Estimates, from a fitted model

Table. ML-estimated bandgap [electronvolts].
K2Be3Sn2S8, 2.92
As2Se2.81S0.19, 1.85
Mg0.4Co0.6F2 (P4_2/mnm, No. 136), 5.50
Cd0.94Zn0.06SiP2, 2.22
BaSi0.15Ag2Sn0.85Se4 (I-42m), 1.43
La0.05Nd0.95CuSe2, 1.64
Ba3SnRuO7, 1.07
SrLi2GeSe4, 2.54
CaYCuTe3 (Cmcm, No. 63), 1.32
Na2PtS3, 1.49
Li2.7Ag0.3Sb, 1.25
Ba2CaV2O8, 3.64
Cu3AgSnTe4, 0.41
EuCaSiS4, 2.51
Sr2As2Se5, 1.53
CdIn0.36Ga1.64Se4, 2.30